Estimates for ideal, clean interfaces

estimated r²SCAN+rVV10 run on wurtzite-type BeO(11−20)–Pt3Sn(111) interface (remark: this method failed a lab check: a work of adhesion's change between two substrates) finished: work of separation = 0.6 J m⁻²
estimated r²SCAN+rVV10 run on Ti2AlC(0001) on top of 6H SiC(10-10) (remark: this method failed a lab check: work of separation) finished: work of separation = 4.8 J m⁻²
estimated r²SCAN+rVV10 run on Ca3GeO(121) on top of MgBr2(0001) finished: work of separation = 0.4 J m⁻²
estimated r²SCAN+rVV10 run on Hf(0001) on top of Ge(100) (remark: this method failed a lab check: work of separation) finished: work of separation = 3 J m⁻²
estimated r²SCAN+rVV10 run on Ir(110) on top of K(110) finished: work of separation = 1.5 J m⁻²
estimated r²SCAN+rVV10 run on Pm-3m LaSn3(111) on Fm-3m NiSi2(111) finished: work of separation = 1.7 J m⁻²
estimated r²SCAN+rVV10 run on Fm-3m Na2O(111) on Fd-3m Ag2MoO4(111) finished: work of separation = 0.8 J m⁻²
estimated r²SCAN+rVV10 run on Rh(110) on top of RbDyO2(0001) (remark: this method failed a lab check: work of separation) finished: work of separation = 0.6 J m⁻²